Estimates, from a fitted model

For each compound: ML-estimated θ_D [K]; ML-estimated average volume per atom [Å³]
Mo0.89Ge0.11 = 425 15.33
NbHfAs = 329 17.76
Cr1.68In0.3Se3 = 259 21.0
LuMgPd4 = 266 16.63
Au0.2Pd0.8Te2 = 205 24.5
NiSc2 = 306 18.94
Na2SiAg2O4 = 297 14.24
La2AlKO5 = 421 14.60
Au2Zn4Ce = 225 18.26
S3Ir = 391 16.43
Ni68.16Fe2.84Si29 = 434 11.07
CuSm2S4 = 285 20.8
SnRb2SrSe4 = 161 32.2
Co5Ca2Ge4 = 373 15.79
SrMgSn2O6 = 512 12.14
RuMoSi = 489 13.69
NdAs12Ru4 = 352 18.06
Sc1.6Ir2Ge0.4 = 329 15.87
W0.9Cr0.1Mo3 = 426 15.54
V0.87Nb0.13 = 353 14.35
Ni0.85V2Se3.6S0.4 = 285 17.56
Ni0.6Cu0.4O = 444 9.56
InPd2W = 242 15.94
Ag6Eu9Na = 142 32.6
cubic InMg2CuTe4 (F-43m, #216) = 195 31.2
Ta2CrV2Ti2Dy2 = 209 18.92
Mn3AlC2 = 590 10.54
K3Mg20Pd14 = 281 19.55
TiMoB4 = 963 8.42
monoclinic AgCeS2 (P21/c, #14) = 244 22.4
Tl2TeBr1.8I4.2 = 107 38.0
BaNiSi2O6 = 441 13.02